Surrogate-model predictions

Crystal & Space group & System & Theory & Remark & Result \\
\hline
wurtzite GaN & P63mc & vacant Ga site beside the Ga vacancy & ML-HSE06 & shallow levels aren't counted & position of the -2/-3 level above the VBM 2.5 eV \\
w-AlN & - & one Si atom in place of a host N atom and the Mg_Al substitutional defect on neighbouring sites & ML-estimated HSE06 & - & charge-conserving binding energy for Mg_Al(0) + Si_N(+5) → Mg_Al–Si_N(+5) 3.3 eV \\
anatase TiO2 & - & Cr_i defect with a single Ti vacancy as its nearest neighbour & ML-HSE06 & - & binding energy for all-neutral constituents 6.35 eV \\
Al2O3 & C2/m & Mo atom at an interstitial site in charge state +6, θ-phase & surrogate HSE06 & - & hopping barrier for long-range diffusion 2.58 eV \\
4H-SiC & - & first-neighbour pair formed by a single Sc atom replacing Si and one K atom in an interstitial position & surrogate HSE06 & - & pair binding energy at total charge 0 0.81 eV \\
AlAs & F-43m & Si migration by the vacancy mechanism, zinc-blende, on As's site, paired with a vacancy of As, charge -2 & ML-predicted r2SCAN & - & migration enthalpy 2.74 eV \\
hexagonal La2O3 & P-3m1 & Be_i-N_i complex & estimated HSE06 & - & binding energy at E_F = mid-gap 0.99 eV \\
HfO2 & Pca21 & S migration by the interstitial mechanism, polar orthorhombic, charge 0 & estimated r2SCAN & - & migration enthalpy 1 eV \\